Rb6CaMg6Zn2O12 [P1, No. 1]
functional: ML-r2SCAN with spin–orbit coupling
spin-splitting coefficient α for conduction electrons: 0.0548 eV Å

Ag3Cr2Br9 [P63/mmc, No. 194]
functional: ML-r2SCAN+rVV10
F_vib including zero-point energy at 200 K: -17.2 meV/atom

Sr3Zr4ScB12 [Cmcm, No. 63]
functional: ML-DFT (r2SCAN)
average imaginary part of the interband relative permittivity (800–2500 nm): 19.8

CaAlGaTe2SeS [R3m, No. 160]
functional: ML-r2SCAN and r2SCAN+rVV10
largest ωLO among the polar modes: 453 cm⁻¹

NbOsAs [F-43m, No. 216], calculated at 300 K
functional: ML-DFT (r2SCAN)
heat capacity at constant volume (Cv): 2.20 MJ/(m³ K)

YSnSbO6 [P312, No. 149]
functional: ML-DFT (r2SCAN)
predicted bandgap volume deformation potential αV: -6.74 eV

MoPt2-type WPt2, neutral Pt vacancy (VPt), in the platinum-rich limit
functional: ML-DFT (r2SCAN)
change in net magnetisation: 0.01 μB

PuAgB2Ru4Au2 [Cm, No. 8]
functional: ML-DFT (r2SCAN)
imaginary dielectric function ε2 (interband only) at 1.5 eV: 32.1

AgSc6C4 [I4/mmm, No. 139]
functional: ML-DFT (r2SCAN)
N(EF): 0.308 per eV per atom

BiSb7Te12 [C2/m, No. 12], Er-for-Sb substitution (ErSb), growth conditions most conducive to defect formation
functional: ML-r2SCAN+rVV10 with HSE06 band edges
remark: further charges may be stable
E_f(q = 0, EF = E_VBM): 0.20 eV

Co2AlB2 [Cmmm, No. 65]
functional: ML-DFT-PBEsol
Young's modulus: 281 GPa

Ba2CrO3F [P4/nmm]
functional: ML-r2SCAN+U shifted to the HSE06 gap
birefringence at a wavelength of 589 nm: 0.028

Sr8VSi16Mo7 [P21/m, No. 11]
functional: ML-r2SCAN+rVV10
Young's modulus: 153 GPa

Rb3NaAg2As2 [Pm, No. 6]
functional: ML-r2SCAN+rVV10 shifted to the HSE06 gap
photon energy at which the direct absorption coefficient reaches 10 μm⁻¹: 2.26 eV

F2PdAg [P21/m]
functional: ML-DFT (r2SCAN)
real part of the dielectric constant at a wavelength of 633 nm: 3.3

CrSb2 [C2/m]
functional: ML-DFT (r2SCAN)
lowest Drude plasma frequency: 1.80 eV